Estimated by a model fitted to DFT

formula; functional; remark; work of separation W_sep [J m⁻²]
Sn(110) (I41/amd) with a Ta3B2(111) (P4/mbm) overlayer; ML-r2SCAN+rVV10; -; 2.71
K2PtCl4(201) (P4/mmm) with an AuSn(10-11) (P63/mmc) overlayer; ML-r2SCAN+rVV10; this method failed a lab check: work of separation; 0.32
CrB(111) (Cmcm) with a W5Si3(100) (I4/mcm) overlayer; ML-r2SCAN+rVV10; -; 3.04
PbO(100) (Pbcm) with a TiO2(101) (P42/mnm) overlayer; ML-r2SCAN+rVV10; -; 0.41